Predictions of a model fitted to DFT for possibly hypothetical materials (not simulated directly).

ML-r2SCAN+rVV10 run on Zn(0001) on IrO2(101) (rutile structure) (remark: this method failed a lab check) finished: work of separation = 1.87 J/m²
ML-r2SCAN meta-GGA run on BaNbRuAs2 in I-4m2, tetragonal finished: formation energy = -0.82 eV/atom
an ML model of a dielectric-dependent hybrid with spin–orbit coupling run on CaHfO3/CaTiO3 heterojunction grown on KTaO3(001) (remark: this method failed a lab check) finished: hole barrier from the first layer into the second = -0.56 eV
ML-r2SCAN+rVV10 run on amorphous As27Ge21W52 (remark: a learned potential made the glass) finished: Young's modulus = 120 GPa
ML-r2SCAN with HSE06's shift run on amorphous Ge48Se45S7 (remark: a learned potential made the glass; this method failed a lab check) finished: estimated Tauc gap = 0.95 eV
ML-r2SCAN meta-GGA run on La2Au3ZnAl4 in P-4m2, tetragonal finished: plasma frequency = 4.76 eV
ML-r2SCAN meta-GGA run on interface between V3Rh and AlGaSb2 (001) finished: interface energy = 0.86 J/m²
ML-r2SCAN meta-GGA run on pyrochlore Dy2Hf2O7, at a temperature of 300 K finished: isotopically pure lattice thermal conductivity = 1.62 W/(m K)
ML-HSE06 hybrid DFT run on Sr2Be2Si15 in R3, rhombohedral, Si vacancy (remark: further charges may be stable) finished: transition level above valence band (0/-1) = 0.49 eV
ML-r2SCAN meta-GGA run on Zr2N2Se in P-3m1, trigonal (remark: without LO-TO splitting) finished: highest zone-center phonon frequency = 593 cm-1
ML-r2SCAN meta-GGA run on Hf3TiN5 in Cm, monoclinic, (101) facet finished: surface energy = 1.45 J/m2
ML-r2SCAN+rVV10 run on IrO3F in P-1, triclinic (remark: without LO-TO splitting) finished: highest zone-center phonon frequency = 937 cm-1